Bi2WO6 (Aea2) was studied in ML-DFT-HSE06, where its formation enthalpy equals -1.65 eV atom⁻¹.

Within ML-DFT-PBEsol, CoCu₅Pb₈Pd₃Zr₈(011̄8) surface (R3m) is found to have a surface energy per unit area of 1.56 J/m².

Within ML-DFT-r2SCAN, K4PbNp3O12 (C2/m) (remark: without LO-TO splitting) is found to have a highest phonon wavenumber at q = 0 (without LO–TO splitting) of 753 cm-1.

orthorhombic Sr₃GeO(010) covered by tetragonal SnF₄(001), coincidence cell 3 was studied in ML-r2SCAN+rVV10 with HSE06 band edges, where its valence-band offset (SnF₄ minus Sr₃GeO) equals -5.35 eV.

Pd₃Te₄(100) surface (C2/m) was studied in ML-RPBE, where its OOH adsorption energy using the revised PBE functional of Hammer, Hansen and Nørskov equals 4.37 eV.

F₆MnRb (R3̄m) was studied in ML-DFT-r2SCAN, where its intraband plasma frequency equals 0.80 eV.

Ca3AlAs3 (Pnma) was studied in ML-GW (G₀W₀@r2SCAN), where its predicted band gap E_g equals 1.78 eV.

the interface between Nb₄N₅ and InGaAs₂(001) was studied in ML-DFT-r2SCAN, where its interface energy per unit area equals 1.56 J/m².

Sb on Te's site in OsTe2 (Pnnm) was studied in ML-DFT-HSE06 (remark: further charges may be stable), where its (0/−) defect level above the top of the valence band equals 0.00 eV.

MoO₁₄WZr₄ (Pc) was studied in ML-r2SCAN+rVV10, where its hole mass equals 4.8 mₑ.

Within ML-r2SCAN with HSE06 band edges, Al on a lattice site (AlGe) in germanium (Ge) (Fd3̄m) (in the growth limit that most favours this defect) (remark: further charges may be stable) is found to have a defect formation enthalpy with the Fermi energy at midgap of 0.15 eV.

Within ML-DFT-r2SCAN, the a-SiO₂/a-HfO₂ heterostructure with a ternary oxide interlayer of 50 cation% Ce and 50 cation% Gd at a cation sheet density of 10.9×10¹⁴ cm⁻² (remark: a learned potential made the glass; this method failed a lab check; the HfO2 is largely crystalline) is found to have a ΔV_th of -0.475 V.

Within ML-DFT-r2SCAN, Sn2Al2O5 (P1) is found to have an electron effective mass of 0.72 mₑ.

As₂Cr₂Cs₂O₇(110) surface (Imm2) (from the bulk band edges) was studied in ML-DFT-HSE06, where its ionization energy equals 4.70 eV.

Within ML-DFT-r2SCAN, Ag₃La₁₂S₁₇Y₆ (P2/c) is found to have a formation enthalpy of -2.11 eV atom⁻¹.

BaHf on amorphous HfSiO4 with 2 O/nm² between them was studied in ML-DFT-r2SCAN (remark: a learned potential made the glass), where its work of separation W_sep without relaxation equals 2.37 J/m².